Surrogate-model predictions

Pm-3m VTc(110)/P-42_1c tetrapalladium sulfide (001) junction by ML-estimated r²SCAN+rVV10 -> W_sep 4.57 J m-2
Fm-3m YB12(100) on Pa-3 FeS2(100) by ML-estimated r²SCAN+rVV10 (remark: this method failed a lab check: work of separation) -> W_sep 1.86 J m-2
Fm-3m gold(111)/Pm-3m YbHg(110) junction by ML-estimated r²SCAN+rVV10 -> W_sep 2.57 J m-2
Pm-3m NdCd(110) on Pm-3m BaZrO3(110) by ML-estimated r²SCAN+rVV10 (remark: this method failed a lab check: work of separation) -> W_sep 1.29 J m-2
Pm-3m ScPd3(110)/Fm-3m tantalum carbide (100) junction by ML-estimated r²SCAN+rVV10 -> W_sep 2.6 J m-2
P6_3/mmc cobalt(10-10)/R-3m cadmium chloride (0001) junction by ML-estimated r²SCAN+rVV10 (remark: this method failed a lab check: work of separation) -> W_sep 0.51 J m-2
Pn-3m Cu2O(110) on Pmna PdP2O6(010) by ML-estimated r²SCAN+rVV10 -> W_sep 1.12 J m-2
Fm-3m aluminum(111)/P6/mmm LaCu2(10-11) junction by ML-estimated r²SCAN+rVV10 -> W_sep 2.23 J m-2
P42/nmc ZrO2(101) on F-43m TbNiSb(110) by ML-estimated r²SCAN+rVV10 -> W_sep 1.41 J m-2
Im-3m molybdenum(100)/Cmcm CaAg(010) junction by ML-estimated r²SCAN+rVV10 -> W_sep 2.14 J m-2
P6_3/mmc osmium(0001)/Im-3m sodium(100) junction by ML-estimated r²SCAN+rVV10 -> W_sep 1.72 J m-2
R-3m Ba2PCl(0001)/F-43m aluminum arsenide (111)A junction by ML-estimated r²SCAN+rVV10 -> W_sep 0.71 J m-2